ML estimates.

We ran an ML model of the study of adsorption in HSE06+D4 (starting from r2SCAN+rVV10's structures) on the (100) surface of ZrTiAl3B6 (Cmmm) and found that its NH3 adsorption energy (HSE06+D4) is -1.4 eV. We ran ML-r2SCAN+U, with HSE06's ε∞ on GdSc3O6 (P321) and found that its static k value is 20. When the (10-1) surface of Cu2Nb2O7 (C2/m) (from the bulk band edges) is calculated with ML-hybrid DFT (HSE06), the VBM depth below vacuum is 8.4 eV. When bilayer PbCl4 is calculated with ML-r2SCAN+rVV10 (remark: this method failed a lab check), the interlayer separation energy is 0.21 J m-2.